Rough figures, taken from calculations and perturbed at random.

The Eb (energy released on pairing) for neutral pair from neutral constituents obtained with approximate HSE for a Hf–vacancy defect pair (Hf_{Si}–V_{Si}) in quartz (silicon dioxide) (#154) (remark: Hf_Si–v_Si can rearrange into a lower defect) is about 2.46 eV.
For a system consisting of a vacancy–H defect pair (V_{B}–Hᵢ) in c-boron nitride, the approximate HSE Eb (energy released on pairing) for neutral pair from neutral constituents is about 7.0 eV.
We report the approximate HSE Eb (energy released on pairing) for neutral pair from neutral constituents for a Ga–Sn defect pair (Ga_{As}–Sn_{Ga}) in zincblende gallium(III) arsenide (remark: Ga_As–Sn_Ga(0) can rearrange into a lower defect) as 2.06 eV.
Using approximate HSE, we find that the Eb (energy released on pairing) for neutral pair from neutral constituents for a C–Si defect pair (C_{As}–Si_{Ga}) in CuAu-type In₀.₅Ga₀.₅As (modeled as an ordered alloy) (remark: C_As–Si_Ga(0) can rearrange into a lower defect) is about 1.35 eV.
